Predictions of a model fitted to DFT.

With ML-r2SCAN+rVV10, we obtain for a (10-12) slab of Cr2SbSe (space group P-3m1) a work function φ of 4.4 eV.
Calculations on a (100) slab of CoO4Sn2 (space group I4/mcm) with ML-DFT-r2SCAN yield a work function φ of 4.6 eV.
With ML-DFT-r2SCAN, we obtain for a (111) slab of C4In2Mn3Ru3 (space group Cmme) a work function φ of 4.4 eV.
With ML-r2SCAN+rVV10, we obtain for a (001) slab of Al12N10Na3O4 (space group I-42m) a work function φ of 2.7 eV.
With ML-DFT-r2SCAN, we obtain for a (010) slab of OsReRu (space group Ama2) a work function φ of 4.9 eV.
Calculations on a (10-1) slab of C3MoZr2 (space group C2/m) with ML-DFT-r2SCAN yield a work function φ of 3.5 eV.
Calculations on the (111) surface of Au3Tc (space group P4/mmm) with ML-DFT-r2SCAN yield a work function φ of 5.0 eV.
Calculations on a (0001) slab of P6SrZr5 (space group P-3m1) with ML-DFT-r2SCAN yield a work function φ of 2.3 eV.
With ML-DFT-r2SCAN, we obtain for a (21-30) slab of Al12Ti (space group P63/m) a work function φ of 4.1 eV.
With ML-DFT-PBEsol, we obtain for a (010) slab of Cd6Pd5Tc (space group Cmmm) a work function φ of 4.4 eV.
With ML-r2SCAN+rVV10, we obtain for a (201) slab of BaHf3N4 (space group Cmmm) a work function φ of 1.8 eV.
Calculations on a (10-10) slab of Ba2HfIrO6 (space group P63/mmc) with ML-DFT-r2SCAN yield a work function φ of 3.2 eV.